Crystal & Space group & Case & Theory & Remark & Result \\
\hline
hexagonal PbYBi$_3$Si$_3$O$_{13}$ & #173 & - & ML-DFT (r2SCAN) & - & incompressibility 81 GPa \\
defect spinel Zn$_2$Ti$_3$O$_8$ & - & iridium-for-oxygen substitution ($\mathrm{Ir_{O}}$), optimal growth conditions for forming the defect & ML-r2SCAN with HSE06 band edges & further charges may be stable & energy of defect formation with the Fermi level at the gap centre 2.03 eV \\
Hg$_{0.6875}$Cd$_{0.0625}$Mg$_{0.25}$S$_{0.6875}$Te$_{0.3125}$/indium arsenide heterojunction (substrate: GaSb(001)) & - & - & ML-HSE06 + SOC & this method failed a lab check & valence band offset (Hg$_{0.6875}$Cd$_{0.0625}$Mg$_{0.25}$S$_{0.6875}$Te$_{0.3125}$ relative to InAs) -0.33 eV \\
orthorhombic LuF$_3$ & - & - & ML-DFT (r2SCAN) & - & formation energy -3.92 eV per atom \\
triclinic PrMoO$_4$Br (01-1) surface & #2 & from the bulk band edges & ML-hybrid DFT (HSE06) & 4f levels left out & E$_{vac}$ − E$_{VBM}$ 7.78 eV \\
rhombohedral potassium thallium indium fluoride (KTl$_2$In$_3$F$_{12}$) & #166 & oxygen-for-fluorine substitution ($\mathrm{O_{F}}$) & ML-hybrid DFT (HSE06) & further charges may be stable & acceptor ionization energy (-1/0) 2.11 eV \\
triclinic potassium magnesium fluoride (K$_2$Mg$_3$F$_8$) & #1 & - & ML-DFT (r2SCAN) & - & effective mass of a hole (m*$_h$) 18.9 m₀ \\
AlAs$_{0.75}$Sb$_{0.25}$/CdS$_{0.25}$Se$_{0.625}$Te$_{0.125}$ heterojunction (substrate: Zn$_{0.625}$Cd$_{0.375}$Se(001)) & - & - & ML-HSE06 + SOC & this method failed a lab check & conduction band offset (CdS$_{0.25}$Se$_{0.625}$Te$_{0.125}$ relative to AlAs$_{0.75}$Sb$_{0.25}$) -0.89 eV \\
tetragonal lithium chromium nickel oxide (LiCrNi$_2$O$_4$) & #141 & - & ML-PBEsol+U & - & high-frequency relative permittivity 5.99 \\
(211) AlNbSi₂As₄ surface & I4̄, #82 & - & ML-DFT (r2SCAN) & - & surface energy per unit area 0.76 J/m² \\
KSr4AlSn2O10 & Pbam & (110) surface, from the bulk band edges & ML-DFT (r2SCAN) & - & E$_{vac}$ − E$_{VBM}$ 4.16 eV \\
rhombohedral Ba$_2$SrC$_6$O$_6$N$_6$ & #148 & temp. 300 K & ML-DFT (r2SCAN) & - & isotope-pure lattice thermal conductivity (LTC) 2.06 W/(m·K) \\
Mg2MoO5 & Cmcm & - & ML-DFT (r2SCAN) & - & incompressibility 119 GPa \\
interface between tantalum(110) and TiO2-terminated strontium titanate (001) & - & - & ML-r2SCAN+rVV10 with HSE06 band edges & - & n-type SBH 0.07 eV \\
V$_3$Ti on an a-ZrO$_2$ substrate, interfacial oxygen 4.5 nm⁻² & - & - & ML-DFT (r2SCAN) & a learned potential made the glass; this method failed a lab check & EWF 3.77 eV \\
CuV₂B₃ & Cmcm, #63 & - & ML-DFT (r2SCAN) & - & formation energy -0.62 eV per atom \\
La$_2$TiO$_5$(001) [Pnma] covered by cesium hexachloroplatinate (110) [Fm-3m] & - & - & ML-r2SCAN+rVV10 & this method failed a lab check & work of separation (WoS) 0.35 J/m² \\
amorphous Lu79Hf21 oxynitride with 48% N & - & - & ML-DFT (r2SCAN) & a learned potential made the glass & low-frequency dielectric constant 19.4 \\
melt-quenched amorphous TaYSiO$_x$N$_y$ (Ta:Y:Si = 50:27:23, O:N = 60:40) & - & - & ML-DFT (r2SCAN) & a learned potential made the glass & estimated band gap including tail states 2.71 eV \\
orthorhombic LiGaCdSiSe$_2$S$_2$ & #31 & - & ML-r2SCAN+rVV10 & - & estimated band-gap energy 2.07 eV \\
monoclinic lithium tin phosphide (Li$_5$SnP$_3$) & #15 & - & ML-DFT (r2SCAN) & - & high-frequency relative permittivity 7.62 \\
monoclinic calcium platinum tin oxide (Ca$_2$PtSnO$_6$) & #14 & lithium-for-calcium substitution ($\mathrm{Li_{Ca}}$) & ML-r2SCAN with HSE06 band edges & further charges may be stable & acceptor ionization energy (-1/0) 0.45 eV \\
platinum(111) [Fm-3m]/cadmium diphosphide (100) [Pna2$_1$] stack, fit 2 & - & - & ML-r2SCAN+rVV10 with HSE06 band edges & this method failed a lab check & n-type SBH 1.08 eV \\
amorphous Mg79Co21 oxide & - & - & ML-r2SCAN with HSE06's shift & a learned potential made the glass; this method failed a lab check & estimated E$_g$ (Tauc) 3.84 eV \\